Estimates for ideal, clean interfaces

* Ho (101̄0) on top of NbAs (001): ML-estimated r2SCAN+rVV10 work of separation (WoS) 3.63 J m-2
* MoN (101̄1) on top of BaCu₂S₂ (100): ML-estimated r2SCAN+rVV10 (remark: this method failed a lab check: work of separation) work of separation (WoS) 2.34 J m-2
* NdTe (100) on top of ErNiSb (110): ML-estimated r2SCAN+rVV10 (remark: this method failed a lab check: work of separation) work of separation (WoS) 1.43 J m-2
* Gd₂BiO₂ (001) on top of Cu₃VS₄ (100): ML-estimated r2SCAN+rVV10 (remark: this method failed a lab check: work of separation) work of separation (WoS) 2.63 J m-2